Estimates, from a fitted model

Assume the ML-estimated band gap of Ge3HfO9Tl2 is 4.40 eV.
Chapter 3 focuses on K2NaS4Sb, with an ML-estimated band gap of 2.77 eV.
Cl6Cs2LuRb (space group Fm-3m)'s ML-estimated band gap is 6.87 eV.
Inset: AsCs2; ML-estimated forbidden gap = 0.48 eV.
Rb2.76K0.24TaO8 | ML-estimated band gap energy | 4.49 eV
So the ML-estimated energy gap of AgLiO4W is 3.2 electron volts.
props['Sb0.82Bi1.18S0.27Se2.73']['ML-estimated band gap'] = '0.39 eV'
So the ML-estimated fundamental gap of AsBiClO4Tm is 2.71 eV.
Answer: the room-temperature ML-estimated band gap of BBaBrO2 is 5.71 eV.
BeCsPPtS5 is characterized by a room-temperature ML-estimated band-gap energy of 2.71 eV.
CuGa0.44Ge0.56Te2 (I-42d) has a room-temperature ML-estimated band gap of 0.76 electron volts.
RT ML-estimated bandgap of Cmc21 Cl5H6Sm2TaTe: 2.2 electronvolts
Recall: the ML-estimated band gap E_g of Al2Cs8O7 is 3.21 eV.
In Ba3FInSe4 the ML-estimated energy gap is 2.46 eV at room temperature.
Inset: MgRbSbSe3; ML-estimated band-gap energy = 1.68 eV.
// BaCu2Ge0.09Sn0.91Se4: ML-estimated band gap is 1.30 eV